compound & symmetry & case & method & remark & result \\
\hline
amorphous C66H15Si8N11 at 2.795 g/cm³ & - & - & ML-r2SCAN+rVV10 & a learned potential made the glass & E-modulus 381 GPa \\
NiSi(111) (Pnma)/AgInSe2(101) (I-42d) contact & - & - & ML-r2SCAN+rVV10 with HSE06 band edges & this method failed a lab check & φ_Bn 0.0 eV \\
orthorhombic InGa2La & Pmma & In–Ga antisite pair, charge: 0 & ML-r²SCAN & - & energy cost of swapping two nearby atoms 0.2 eV \\
SrZr0.5Ti0.5O3/SrSn0.25Ti0.75O3 on a (001) Ba0.5Sr0.5Hf0.75Ti0.25O3 substrate & - & - & an ML model of a dielectric-dependent hybrid + SOC & this method failed a lab check & band offset CBM(second layer) − CBM(first layer) -0.7 eV \\
triclinic Sn2F5 & P-1 & - & ML-r²SCAN & - & electron effective mass m* 1.0 mₑ \\
monoclinic ordered Cs0.75K0.25EuMo2O8 & C2 & - & ML-r²SCAN & - & bulk elastic modulus 43 GPa \\
Co9Ga2Ge7 & P6/mmm & - & ML-r²SCAN & - & Drude plasma frequency 3.5 eV \\
Nb3Au2 on a N-terminated diamond(100) substrate & - & - & ML-r2SCAN with HSE06 band edges & this method failed a lab check & φ_Bn 3.5 eV \\